Surrogate-model predictions

Calculations on the Y_Hf-Co_i pair in polar orthorhombic HfO2 with ML-estimated HSE06 (remark: shallow levels aren't counted) yield a position of the -3/-4 level above the VBM of 5.98 eV.